| formula | symmetry | case | functional | result |
|---|---|---|---|---|
| Ta2Zn2O7(100) | P-1, triclinic | from the bulk band edges | ML-HSE06 | electron affinity 3.1 eV |
| GaInZnGe2 | P2_1/m, monoclinic | - | ML-r²SCAN+rVV10 | interband ε2 (2 eV) 37 |
| Zn2AgY | Cmcm, orthorhombic | - | ML-r²SCAN | interband ε2 (3 eV) 9 |
| SiBe13 | P4/mbm, tetragonal | - | ML-r²SCAN | net magnetic moment 0.00 μB/atom |